{"compound": "trigonal K2AgRhF6", "space_group": "P-3m1", "method": "ML-HSE06 hybrid DFT", "predicted bandgap [eV]": 4.14}